# Neural-network predictions for materials that may not exist (not simulated directly)

formula & functional & remark & W$_{sep}$ [J/m2] \\
\hline
LiPd(10$\bar{1}$0)/triclinic HfZrO$_4$(001) [baddeleyite (001)] stack & ML-r²SCAN+rVV10 & this method failed a lab check & 1.56 \\